InGaAs$_{2}$(110) covered by Nb$_{3}$Ga$_{2}$ by ML-r2SCAN -> interfacial energy 0.98 J/m²
Pt3In on diamond(110) by ML-r2SCAN -> interfacial energy 4.38 J/m²
ScRh on H-terminated diamond(001) by ML-r2SCAN -> interfacial energy 1.97 J/m²
Si(001) covered by NiAl by ML-r2SCAN -> interfacial energy 1.09 J/m²
AlSb(110) covered by Cr$_{3}$Ga by ML-r2SCAN -> interfacial energy 1.58 J/m²
Si(110) covered by ScIr by ML-r2SCAN -> interfacial energy 0.47 J/m²
diamond(001) covered by Ti$_{2}$Ga by ML-r2SCAN -> interfacial energy 2.99 J/m²
BeCu on Ga2AsP(110) by ML-r2SCAN -> interfacial energy 1.33 J/m²
AlGaN$_{2}$(000$\bar{1}$) covered by TiB by ML-r2SCAN -> interfacial energy -0.24 J/m²
ZnS(001) covered by Zr$_{2}$Ga by ML-r2SCAN -> interfacial energy -0.49 J/m²
MgY on AlN(0001) by ML-r2SCAN -> interfacial energy 1.05 J/m²
O-terminated diamond(111) covered by Hf$_{5}$Si$_{3}$ by ML-r2SCAN -> interfacial energy -5.62 J/m²
Sc on GaP(001) by ML-r2SCAN -> interfacial energy -3.15 J/m²
GdSi on ZnTe(110) by ML-r2SCAN -> interfacial energy -0.27 J/m²
InAs(001) covered by Tl by ML-r2SCAN -> interfacial energy 0.55 J/m²
3C-SiC(110) covered by Nb$_{6}$C$_{5}$ by ML-r2SCAN -> interfacial energy 2.62 J/m²